# Learned estimates of DFT results for materials that may not exist (not calculations)

Calculations on Hf5Si3 on a GaAs (100) substrate with ML-r²SCAN with HSE06 band edges (remark: this method failed a lab check) yield an electron barrier of 0.60 eV.
Calculations on PtBi on a Si (110) substrate, with interfacial Sr with ML-r²SCAN with HSE06 band edges (remark: this method failed a lab check) yield an electron barrier of 0.68 eV.
Calculations on RhGa on Ge(111) with ML-r²SCAN with HSE06 band edges (remark: this method failed a lab check) yield an electron barrier of 0.65 eV.
With ML-r²SCAN with HSE06 band edges, we obtain for Fe3Si on a Si (110) substrate (remark: this method failed a lab check) an electron barrier of 0.43 eV.
With ML-r²SCAN with HSE06 band edges, we obtain for LaSi on 6H-SiC(000-1) (remark: this method failed a lab check) an electron barrier of 1.83 eV.
Calculations on AuCu3 on an α-Ga2O3 (11-20) substrate with ML-r²SCAN with HSE06 band edges (remark: this method failed a lab check) yield an electron barrier of 1.18 eV.
Calculations on NiAs on an AlAs (110) substrate with ML-r²SCAN with HSE06 band edges (remark: this method failed a lab check) yield an electron barrier of 0.94 eV.
With ML-r²SCAN with HSE06 band edges, we obtain for Sc5Si3 on Si(110), with segregated Sb (remark: this method failed a lab check) an electron barrier of 0.21 eV.